Machine-learning estimates, not calculations

At the ML-predicted HSE06 level, O on S's site next to Se on S's site in 2H-WS2 shows a neutral-state association energy of 0.01 eV.
At the ML-estimated HSE06 level, one Y atom in place of a host Hf atom with the Co_i defect as its nearest neighbour in monoclinic HfO2 [P21/c] shows an equilibrium binding energy at the conduction band's bottom of 0.05 eV.